Properties predicted by machine learning for known or invented materials.

Au$_5$Sr (No. 191) by ML-PBEsol => elastic shear modulus 28.7 GPa
PtRu$_3$TiV$_3$ (No. 123) by ML-r2SCAN => elastic shear modulus 94 GPa
AuCu$_3$Y$_4$ (No. 25) by ML-r2SCAN => elastic shear modulus 19.6 GPa
VSi5B23 (Cm) by ML-r2SCAN+rVV10 => elastic shear modulus 135 GPa
Cu$_3$LaSc (No. 63) by ML-PBEsol => elastic shear modulus 16.8 GPa
C$_{18}$H$_{16}$S$_2$ (No. 2) by ML-r2SCAN+rVV10 => elastic shear modulus 5.1 GPa
Ta5CrRu4 (P4/mmm) by ML-r2SCAN => elastic shear modulus 95 GPa
AuLaMgSi$_2$ (No. 119) by ML-r2SCAN => elastic shear modulus 51 GPa
As$_2$K$_2$Si (No. 72) by ML-r2SCAN => elastic shear modulus 11.1 GPa
AlAs$_3$CdSi (No. 9) by ML-r2SCAN => elastic shear modulus 38.0 GPa
Ca3MgO4 (I-43m) by ML-r2SCAN => elastic shear modulus 84 GPa
Au$_4$Fe$_3$La$_9$Mg$_2$ (No. 87) by ML-r2SCAN => elastic shear modulus 14.7 GPa